Surrogate-model predictions

According to surrogate r2SCAN, W(i) in the +1 charge state in monoclinic ZrO2 has a rate-limiting migration barrier of 2.87 eV.
At the estimated r2SCAN level, La atom at an interstitial site [+3] in zinc-blende CdTe shows a rate-limiting migration barrier of 1.02 eV.